Estimated by a model fitted to DFT

compound	space group	case	functional	remark	result
cubic ZnSe	-	defect pair of lutetium substituting for zinc and carbon substituting for selenium (Lu$_{\mathrm{Zn}}$–C$_{\mathrm{Se}}$)	surrogate HSE	shallow levels aren't counted	(+/0) thermodynamic transition level below the conduction band edge 2.24 eV
4H-SiC	-	defect pair of titanium substituting for silicon and nickel substituting for silicon (Ti$_{\mathrm{Si}}$–Ni$_{\mathrm{Si}}$)	ML-predicted HSE	shallow levels aren't counted	(0/-) thermodynamic transition level below the conduction band edge 2.1 eV
rhombohedral LaAlO3	R-3c	Sn on La's site next to interstitial Co	surrogate HSE	shallow levels aren't counted	(2+/0) thermodynamic transition level below the conduction band edge 1.72 eV
monoclinic Ga$_{2}$O$_{3}$	-	defect pair of molybdenum substituting for gallium and arsenic substituting for oxygen (Mo$_{\mathrm{Ga}}$–As$_{\mathrm{O}}$)	ML-estimated HSE	shallow levels aren't counted	(7+/6+) thermodynamic transition level below the conduction band edge 3.79 eV
diamond-cubic Ge	Fd$\bar{3}$m, cubic	defect pair of a substitutional silicon impurity and a substitutional lanthanum impurity (Si$_{\mathrm{Ge}}$–La$_{\mathrm{Ge}}$)	ML-predicted HSE	shallow levels aren't counted	(+/0) thermodynamic transition level below the conduction band edge 0.55 eV
diamond cubic Si	Fd-3m	S on Si's site next to interstitial Na	ML-HSE	shallow levels aren't counted	(+/0) thermodynamic transition level below the conduction band edge 0.1 eV
molybdenite (MoS$_{2}$)	P6$_{3}$/mmc, hexagonal	defect pair of titanium substituting for molybdenum and aluminum substituting for molybdenum (Ti$_{\mathrm{Mo}}$–Al$_{\mathrm{Mo}}$)	ML-HSE	shallow levels aren't counted	(2-/3-) thermodynamic transition level below the conduction band edge 0.56 eV
C	Fd$\bar{3}$m, cubic	defect pair of interstitial iron and a substitutional tin impurity (Fe$_{\mathrm{i}}$–Sn$_{\mathrm{C}}$)	ML-estimated HSE	shallow levels aren't counted	(2+/+) thermodynamic transition level below the conduction band edge 4.26 eV
2H-AlN	-	defect pair of tin substituting for aluminum and boron substituting for aluminum (Sn$_{\mathrm{Al}}$–B$_{\mathrm{Al}}$)	ML-HSE	shallow levels aren't counted	(+/-) thermodynamic transition level below the conduction band edge 1.33 eV
ceria (CeO2)	Fm-3m	Be on Ce's site next to Li on Ce's site	surrogate HSE	shallow levels aren't counted	(2+/+) thermodynamic transition level below the conduction band edge 2.93 eV
hexagonal La2O3	P-3m1	Ge on La's site next to Sn on La's site	surrogate HSE	shallow levels aren't counted	(4-/6-) thermodynamic transition level below the conduction band edge 0.17 eV
fluorite CaF$_{2}$	-	defect pair of aluminum substituting for calcium and silver substituting for calcium (Al$_{\mathrm{Ca}}$–Ag$_{\mathrm{Ca}}$)	ML-predicted HSE	shallow levels aren't counted	(+/0) thermodynamic transition level below the conduction band edge 7.5 eV
zinc blende AlAs	F$\bar{4}$3m, cubic	defect pair of tellurium substituting for arsenic and antimony substituting for aluminum (Te$_{\mathrm{As}}$–Sb$_{\mathrm{Al}}$)	ML-estimated HSE	shallow levels aren't counted	(2+/+) thermodynamic transition level below the conduction band edge 1.46 eV
c-BN	-	defect pair of interstitial copper and phosphorus substituting for boron (Cu$_{\mathrm{i}}$–P$_{\mathrm{B}}$)	ML-estimated HSE	shallow levels aren't counted	(3+/+) thermodynamic transition level below the conduction band edge 3.24 eV
HfSiO$_{4}$	I4$_{1}$/amd, tetragonal	defect pair of interstitial fluorine and arsenic substituting for oxygen (F$_{\mathrm{i}}$–As$_{\mathrm{O}}$)	surrogate HSE	shallow levels aren't counted	(4+/3+) thermodynamic transition level below the conduction band edge 5.85 eV